A fitted model's guesses:

| crystal | space group | case | theory | remark | result |
|---|---|---|---|---|---|
| Ca<sub>2</sub>GeO<sub>4</sub> | Imma | - | ML-r²SCAN | - | mean lattice thermal conductivity with one isotope of each element at 300 K by the Boltzmann equation in r2SCAN 7.6 W/(m K) |
| Rh3Sn2 | P-3m1 | (0001) surface | ML-r²SCAN | - | surface energy 1.24 J/m² |
| K<sub>2</sub>Pt<sub>2</sub>Ge | R-3m | - | ML-r²SCAN+rVV10 | - | estimated band gap 0.00 eV |
| Li2SnSe3 | Imm2 | interstitial Li, in the growth that favours it most | ML-r²SCAN+rVV10 with HSE06 band edges | further charges may be stable | formation energy with Fermi level in mid gap -0.05 eV |